Machine-learning estimates, not calculations

- platinum diselenide (0001)/strontium sulfide (100) interface: surrogate r²SCAN+rVV10 (remark: this method failed a lab check: work of separation) work of separation (WoS) 0.4 J m-2
- I4/mmm MoSi2(110) on I-42d CuGaSe2(110): surrogate r²SCAN+rVV10 (remark: this method failed a lab check: work of separation) work of separation (WoS) 1.29 J m-2
- Rb$_2$HgO$_2$(001)/ruthenium diphosphide (101) interface: surrogate r²SCAN+rVV10 work of separation (WoS) 0.38 J m-2
- VTc(100)/Ni$_2$In$_3$(01$\bar{1}$1) interface: surrogate r²SCAN+rVV10 work of separation (WoS) 3.81 J m-2
- magnesium(0001) in contact with gallium nitride (10$\bar{1}$0) (wurtzite structure): surrogate r²SCAN+rVV10 (remark: this method failed its lab check) interfacial cleavage energy 1.6 J m-2
- tungsten disilicide (001)/titanium(10$\bar{1}$0) interface: surrogate r²SCAN+rVV10 work of separation (WoS) 4.76 J m-2
- scandium(III) sulfide (001)/xenon(110) interface: surrogate r²SCAN+rVV10 work of separation (WoS) 0.16 J m-2
- lanthanum scandate (001)/lanthanum gallate (100) interface: surrogate r²SCAN+rVV10 work of separation (WoS) 3.09 J m-2
- silver(001) in contact with Si-terminated trimolybdenum silicide (110) (A15 structure): surrogate r²SCAN+rVV10 (remark: this method has passed no lab check, and failed one on pairs that react) interfacial cleavage energy 2.15 J m-2
- potassium chloride (100)/titanium dioxide (100) [P4$_2$/mnm] interface: surrogate r²SCAN+rVV10 work of separation (WoS) 0.36 J m-2
- tantalum diboride (10$\bar{1}$2)/tin dioxide (100) interface: surrogate r²SCAN+rVV10 (remark: this method failed a lab check: work of separation) work of separation (WoS) 3.05 J m-2
- Ni$_2$In$_3$(0001)/trinickel phosphide (110) interface: surrogate r²SCAN+rVV10 work of separation (WoS) 2.1 J m-2
- calcium titanate (100)/cesium zirconium chloride (110) interface: surrogate r²SCAN+rVV10 work of separation (WoS) 0.41 J m-2
- SiGe(110)/BaCu$_2$O$_2$(001) interface: surrogate r²SCAN+rVV10 work of separation (WoS) 1.21 J m-2
- BaNbO$_3$(100)/HfRu(111) interface: surrogate r²SCAN+rVV10 work of separation (WoS) 2.59 J m-2
- ruthenium dioxide (100)/TaMoN(001) interface: surrogate r²SCAN+rVV10 work of separation (WoS) 2.71 J m-2
- hexagonal zinc sulfide (10$\bar{1}$0)/lead selenide (111) interface: surrogate r²SCAN+rVV10 work of separation (WoS) 0.36 J m-2
- Pbam Pb3O4(100) on F-43m BeS(110): surrogate r²SCAN+rVV10 work of separation (WoS) 1.21 J m-2
- Fm-3m Ag(100) on R-3c TeO3(11-20): surrogate r²SCAN+rVV10 (remark: this method failed a lab check: work of separation) work of separation (WoS) 2.13 J m-2
- Pm-3m ScPd3(111) on Pm-3m ThRh3(100): surrogate r²SCAN+rVV10 work of separation (WoS) 3.54 J m-2
- V$_3$Ge(110)/silver copper sulfide (010) interface: surrogate r²SCAN+rVV10 (remark: this method failed a lab check: work of separation) work of separation (WoS) 3.65 J m-2
- Fm-3m Co2MnSn(111) on F-43m GaAs(111)B: surrogate r²SCAN+rVV10 (remark: this method failed a lab check: work of separation) work of separation (WoS) 2.97 J m-2
- CoGa(110)/copper dialuminide (101) interface: surrogate r²SCAN+rVV10 work of separation (WoS) 3.1 J m-2
- P4/nmm ZrSiS(001) on P2/c InNbO4(010): surrogate r²SCAN+rVV10 (remark: this method failed a lab check: work of separation) work of separation (WoS) 1.13 J m-2
- CuAl(001)/silicon diselenide (110) interface: surrogate r²SCAN+rVV10 (remark: this method failed a lab check: work of separation) work of separation (WoS) 0.67 J m-2
- VNi$_3$(001)/zinc diarsenide (100) interface: surrogate r²SCAN+rVV10 (remark: this method failed a lab check: work of separation) work of separation (WoS) 2.07 J m-2
- cubic lanthanum aluminate (100)/tin monoxide (001) interface: surrogate r²SCAN+rVV10 work of separation (WoS) 0.73 J m-2
- monoclinic gallium oxide (100)/magnesium silicon arsenide (101) interface: surrogate r²SCAN+rVV10 work of separation (WoS) 0.66 J m-2
- Ir$_3$Si(110)/zirconium monosilicide (001) interface: surrogate r²SCAN+rVV10 work of separation (WoS) 5.21 J m-2
- niobium monoxide (110)/scandium(III) sulfide (001) interface: surrogate r²SCAN+rVV10 (remark: this method failed a lab check: work of separation) work of separation (WoS) 1.59 J m-2
- Pnma IrGe(001) on Ibam Na3AgO2(001): surrogate r²SCAN+rVV10 (remark: this method failed a lab check: work of separation) work of separation (WoS) 0.97 J m-2
- cubic germanium telluride (100)/LaAsTe(101) interface: surrogate r²SCAN+rVV10 work of separation (WoS) 0.52 J m-2